At the ML-r2SCAN level, SmGeN2 [Cmce] shows a volume of 13.9 Å³ per atom.

According to ML-r2SCAN, Ba6Sn2Ge [P-62m] has a volume of 42.8 Å³ per atom.